Estimates, from a fitted model

ML-estimated Debye temperature [kelvin]:
NdSi₄Co₂ 507
intermetallic Ca₃₀.₉₅Pd₀.₀₅Sn₂₀ [I4/mcm] 256
Nb₄.₇₇Te₃.₈S₀.₂ 256
intermetallic NiCo₂Sm₂ 217
B₄₁Cr₈ 1148
Rb₃YbBi₁₂S₂₁ (rubidium ytterbium bismuth sulfide) 179
BaPt₂Ge₂ (barium platinum germanide) 206
Ga₂Co₁₅S₁₅ (gallium cobalt sulfide) 399
La₂N₃ (lanthanum nitride) [I4̄3d] 330
O0.14Rh0.86Te2 234
Ca₀.₄₂Fe₄Sb₂.₀₉Al₉.₉₁ 437
Ce2B3Si5 457
Ce₅Ge₂Ir 177
Cu₃Sb₇ (copper antimonide) 230
YMo2N2C 546
LiErSe₂ (lithium erbium selenide) 248
intermetallic Y₃Ga [Pm3̄n] 243
intermetallic TmAlMn 305
intermetallic GaZn₂ 309
intermetallic YIr₂Ru 241
CuCrTe2 173
LuCrGe (lutetium chromium germanide) 283
intermetallic Cu₁.₀₁Pd₀.₉₉ 295
Pr₂Os₂O₇ (praseodymium osmium oxide) 428